Predictions of a model fitted to DFT for known or invented materials (not first-principles results).

* TiO2 (titania) (#167), (01-11) surface plane: ML-r2SCAN+rVV10 surface formation energy 1.13 J/m²